{"compound": "YCo₂Ru₃", "space_group": "P4/mmm, #123", "method": "ML-r2SCAN meta-GGA", "visible light transmission (VLT) through a 10 nm film [%]": 14.3}
{"compound": "Sr₃N₂Zn₇", "space_group": "R3̄m, #166", "method": "ML-r2SCAN meta-GGA", "Young's modulus [GPa]": 88}